| Compound | Symmetry | Theory | Estimated onset above band gap [eV] |
|---|---|---|---|
| Na3CrO4 | P21 | ML-r²SCAN+U shifted to the HSE06 gap | 0.033 |
| CaMgGe2P4 | I-4 | ML-r²SCAN shifted to the HSE06 gap | 0.313 |
| Cs14Na8Al7H43 | Imma | ML-r²SCAN shifted to the HSE06 gap | 0.476 |
| Mg5Cd16Te3Se18 | Cmcm | ML-r²SCAN shifted to the HSE06 gap | 0.103 |
| ZnBeSe2 | Pmc21 | ML-r²SCAN shifted to the HSE06 gap | 0.122 |
| KCeTaO5 | P21 | ML-r²SCAN shifted to the HSE06 gap | 0.122 |
| K2CaUSe4 | P2/m | ML-r²SCAN+rVV10 shifted to the HSE06 gap | 0.402 |
| BaRa2Mn6P6 | Pm | ML-r²SCAN shifted to the HSE06 gap | 0.171 |